Pb0.68Sn0.32Se0.3Te0.7 (space group Fm-3m) has a room-temperature ML-estimated Debye temperature of 169 kelvin.